# Neural-network predictions for possibly hypothetical materials (not calculations)

crystal  space group  case  method  remark  result
Sc38Ge32Se30 glass (at.%)  -  -  ML-r2SCAN+rVV10  a learned potential made the glass  formation energy -0.98 eV/atom
Ta3Au/Si(111), with P segregation  -  -  ML-r2SCAN with HSE06 band edges  this method failed a lab check  electron barrier 0.39 eV
ordered Sr0.4Ca0.6As2Pt2  P1, no. 1  interchange of one As atom and one Pt atom, charge: 0  ML-r2SCAN meta-GGA  -  energy to exchange two nearby atoms 1.23 eV
Ba3Rh7B2  R-3m  (10-14) surface  an ML model of the study of adsorption in HSE06 (starting from r2SCAN's structures)  -  adsorption energy of H by HSE06 -0.96 eV
junction between Al0.75In0.25N and Ga0.125Al0.875N, strained to AlN (0001)  -  -  ML-HSE06 + SOC  this method failed a lab check  hole barrier from the first layer into the second 0.64 eV
LuSn on amorphous Al2O3, with 4.5 interfacial O atoms per nm²  -  -  ML-r2SCAN meta-GGA  a learned potential made the glass  unrelaxed work of separation 3.17 J/m²
YCu5/AlN(000-1)  -  -  ML-r2SCAN with HSE06 band edges  this method failed a lab check  electron barrier 2.39 eV
Ag4AuMg  Pm, no. 6  -  ML-HSE06 hybrid DFT  -  estimated band gap 0.00 eV